Surrogate-model predictions

When antimony substituting for aluminum adjacent to an interstitial vanadium atom in α-aluminum oxide [#167] is calculated with ML-predicted hybrid DFT (HSE06), the binding energy (positive if they attract) (between neutral defects) is 1.54 eV. When the Ca_Ga-Mn_i pair in wurtzite GaN [P63mc] is calculated with surrogate HSE06 (remark: shallow levels aren't counted), the location of ε(0/-1) above the valence band edge is 2.86 eV. When Ta substituting for Mo next to Ag occupying one Mo site in bulk 2H-MoS2 is calculated with ML-predicted HSE06, the binding energy for all-neutral constituents is 0.37 eV. When a Zr_Al substitution beside W substituting for Al in wurtzite AlN [P63mc] is calculated with ML-predicted HSE06 (remark: shallow levels aren't counted), the transition level above valence band (+2/+1) is 3.23 eV. We ran ML-estimated r2SCAN on Ru on the Si site paired with a Si vacancy carrying total charge -2 in SiC [F-43m] (3C) and found that its rate-limiting migration barrier is 4.03 eV. We ran ML-predicted HSE06 on W on the Hf sublattice adjacent to the Zr_Hf substitutional defect in polar orthorhombic HfO2 and found that its defect-pair binding energy for W_Hf(-1) + Zr_Hf(0) → W_Hf–Zr_Hf(-1) is 0.02 eV. We ran ML-HSE06 on the nearest-neighbour configuration of In substituting for Zr and one Sc atom in place of a host Hf atom in HfZrO4 [Pc] (an ordered alloy) and found that its reaction energy gain for In_Zr(0) + Sc_Hf(0) → In_Zr–Sc_Hf(0) is 0.8 eV. When Y substituting for Ga next to a vacancy on the Ga site in zinc-blende GaSb is calculated with ML-HSE06, the binding energy (positive if they attract) (between neutral defects) is 0.42 eV.